Machine-learning estimates

Gd₃Y₉S₄O₁₂(001) slab (P2₁/c, no. 14) by ML-r²SCAN+rVV10 => specific surface energy 1.1 J/m2
Mg (10-10)/1L-antimonene junction by ML-r²SCAN+rVV10 with HSE06 band edges (remark: this method failed a lab check) => electron barrier height 0.7 eV
IrO₂ (110)/1L-BiOBr junction by ML-r²SCAN+rVV10 => unrelaxed separation energy per unit area 0.7 J/m2
CaSc₂S₄ (Cmcm, no. 63) by ML-r²SCAN => hole effective mass 0.8 m0
Zn₂Si₂As₃P(100) slab (C2, no. 5), from the bulk band edges by ML-r²SCAN => ionisation energy 5.5 eV
SnGe₁₄Bi₈SbAs₈S₄₈ (Cmm2, no. 35) by ML-r²SCAN+rVV10 => incompressibility 32 GPa
zincochromite (ZnCr₂O₄), (311) slab by ML-r²SCAN+U => specific surface energy 2.0 J/m2
BiGa₃O₆ (Pbca, no. 61) by ML-r²SCAN => incompressibility 123 GPa
DyScBi(001) slab (P4/nmm, no. 129) by ML-RPBE => OOH adsorption energy (RPBE) 1.8 eV
Ti₂Ir₂BiAs (Pm, no. 6), Ni incorporated on the As sublattice, optimal growth conditions for forming the defect by ML-r²SCAN with HSE06 band edges (remark: further charges may be stable) => formation energy with the Fermi level at midgap 2.8 eV
film of Sc₃In on InGaAs₂ (001) by ML-r²SCAN => interfacial energy -1.6 J/m2
Sc₂W₂K₄C₃ (R-3m, no. 166) by ML-r²SCAN => formation energy from the elements -0.1 eV atom⁻¹
CuP₂O₆ (P-1, no. 2) by ML-r²SCAN+U (remark: without LO-TO splitting) => highest Γ-point phonon frequency 1266 cm^-1
KBiW₂O₈ (C2/c, no. 15) by ML-r²SCAN => high-frequency dielectric constant ε∞ (r2SCAN) 4.8
FrP₂IO₈ (C2/m, no. 12) by ML-HSE => high-frequency relative permittivity 3.1
Ga₂TiF₆ (P-3m1, no. 164) by ML-r²SCAN+U => effective mass of electrons 14 m0
Ca₂AlInSb₁₂O₃₂ (P-1, no. 2) by ML-r²SCAN => high-frequency relative permittivity 4.3
SrBi₂SnS₆ (R3, no. 146) by ML-r²SCAN+rVV10 => effective mass of electrons 1.0 m0
Zn0.6875Mg0.3125Se/Zn0.5625Mg0.4375S0.1875Se0.8125 on MgS0.6875Se0.3125(110) by ML-HSE06 + spin-orbit coupling (remark: this method failed a lab check) => conduction band discontinuity ΔEc (positive if higher in Zn₀.₅₆₂₅Mg₀.₄₃₇₅S₀.₁₈₇₅Se₀.₈₁₂₅) 0.1 eV
Li (110) on a Si₂N₂O (110) (sinoite type) substrate by ML-r²SCAN+rVV10 (remark: this method failed a lab check) => ideal work of separation (W_sep) 2.3 J/m2
Y₄CrMoO₂ (P-62m, no. 189) by ML-HSE => estimated VBM–CBM gap 0.0 eV
film of Zr₂Si on ZnO (10-10) by ML-r²SCAN => interfacial energy -2.9 J/m2
Sm₃Ni₂B₂P₃ (I4/mmm, no. 139) by ML-r²SCAN => ρ(300 K) 40 uOhm cm
Zn₂Fe₃CoGe₄ (Pmma, no. 51) by ML-r²SCAN => incompressibility 113 GPa
Pmmn Cu3Al(100) on P-43m Cu3TaS4(110) by ML-r²SCAN+rVV10 (remark: this method failed a lab check) => separation work 1.1 J/m2
S₄₈Se₂₅Si₁₈As₉ glass by ML-HSE (remark: a learned potential made the glass) => estimated Eg (without band tails) 3.0 eV
YPdAl (P-62m, no. 189) by ML-r²SCAN => plasma frequency 4.0 eV
Ti2IrO6 (P42/mnm) by ML-HSE (remark: without LO-TO splitting) => highest Γ-point phonon frequency 812 cm^-1
RaTeS₂ (Amm2, no. 38) by ML-r²SCAN+rVV10 (remark: without LO-TO splitting) => highest Γ-point phonon frequency 346 cm^-1
Sr₄Bi₂N(001) slab (I4/mmm, no. 139) by ML-r²SCAN+rVV10 => work function φ 3.5 eV
Zr12Ta5In15Fe6W2 (P2/m) by ML-r²SCAN => plasma frequency 2.0 eV
NaLa(SO₄)₂ (P-1, no. 2), H interstitial by ML-r²SCAN with HSE06 band edges (remark: further charges may be stable) => (+/0) donor level above the valence band 4.1 eV